Surrogate-model predictions

[ML-estimated HSE06] polar orthorhombic HfO₂ (space group Pca2₁), complex formed by a substitutional F impurity at the O site and a substitutional Fe impurity at the Hf site: pair binding energy for F_{O}⁺ + Fe_{Hf}²⁻ -> (F_{O}-Fe_{Hf})⁻ (> 0 is attractive) = 0.78 eV
[ML-estimated HSE06] zincblende ZnSe, complex formed by a substitutional Na impurity at the Zn site and a substitutional Sr impurity at the Zn site: pair binding energy for neutral pair from neutral constituents (> 0 is attractive) = 0.12 eV
[ML-HSE06] wurtzite GaN, complex formed by a substitutional Ca impurity at the Ga site and a substitutional Cu impurity at the Ga site: pair binding energy for E_F at midgap (> 0 is attractive) = -0.19 eV
[surrogate r²SCAN] β-Ga₂O₃ (space group C2/m), Si diffusing interstitially, charge state +2: migration barrier = 1.07 eV
[ML-predicted HSE06] zincblende AlAs, complex formed by a substitutional Ca impurity at the Al site and a vacancy on the Al sublattice (remark: shallow levels aren't counted): triple acceptor level (3−/2−) above E_v = 1.44 eV
[surrogate HSE06] c-Si, complex formed by Cu at an interstitial site and Fe at an interstitial site (remark: shallow levels aren't counted): double donor level (+/2+) below E_c = 0.85 eV
[ML-HSE06] 2H-MoS2 (space group P63/mmc), C on Mo's site next to Nb on Mo's site (remark: shallow levels aren't counted): double acceptor level (2−/−) below E_c = 0.61 eV
[ML-predicted HSE06] monoclinic ZnGaInO₄ (space group P2/m), complex formed by a substitutional Ca impurity at the In site and a substitutional N impurity at the O site, chemically ordered alloy: pair binding energy for Ca_{In}⁻ + N_{O}⁻ -> (Ca_{In}-N_{O})²⁻ (> 0 is attractive) = -0.8 eV